Values estimated by a neural network for real and hypothetical materials (not simulated directly).

1L-Bi2Se3/Nb(110) interface / ML-r2SCAN+rVV10 / unrelaxed separation energy per unit area 5.31 J/m^2
1L-MoSi2N4/Al(110) interface / ML-r2SCAN+rVV10 / unrelaxed separation energy per unit area 0.28 J/m^2
monolayer SnSe on Sn(101) / ML-r2SCAN+rVV10 / unrelaxed separation energy per unit area 0.54 J/m^2
1L-BiOI/Fe(110) interface / ML-r2SCAN+rVV10 / unrelaxed separation energy per unit area 0.75 J/m^2
monolayer InSe on Cr(110) / ML-r2SCAN+rVV10 / unrelaxed separation energy per unit area 4.02 J/m^2
1L-PtTe2/Sb(01-12) interface / ML-r2SCAN+rVV10 / unrelaxed separation energy per unit area 0.41 J/m^2
1L-phosphorene/TiN(110) interface / ML-r2SCAN+rVV10 / unrelaxed separation energy per unit area 2.02 J/m^2
1L-α-In2Se3 (octahedral In down)/Sb(0001) interface / ML-r2SCAN+rVV10 / unrelaxed separation energy per unit area 0.29 J/m^2